compound; space group; theory; magnitude of the valence-band spin splitting [meV]
Nb2FeOsAs2; Pm; ML-r2SCAN + spin-orbit coupling; 0.03
orthorhombic C12H12CaO6; No. 30; ML-r2SCAN + spin-orbit coupling; 0.01
CuAl5Te8; P-42m; ML-r2SCAN + spin-orbit coupling; 0.03
orthorhombic Sc2Ba2S5; No. 55; ML-r2SCAN + spin-orbit coupling; 0.00
trigonal V2BaSiO8; No. 147; ML-r2SCAN + spin-orbit coupling; 0.00
AgLaZrSe4; Imma; ML-r2SCAN + spin-orbit coupling; 0.00
monoclinic CdTlLiO3; No. 11; ML-r2SCAN + spin-orbit coupling; 0.00
monoclinic K3GePS7; No. 5; ML-r2SCAN + spin-orbit coupling; 0.31
orthorhombic Bi9Zr2Sb3Cl12; No. 57; ML-r2SCAN + spin-orbit coupling; 0.00
triclinic C10H6CoN6NaO8; No. 2; ML-r2SCAN + spin-orbit coupling; 0.00
cubic TlCs2AsF6; No. 225; ML-r2SCAN + spin-orbit coupling; 0.00
tetragonal Ca2Ba8Li6NF23; No. 139; ML-r2SCAN + spin-orbit coupling; 0.00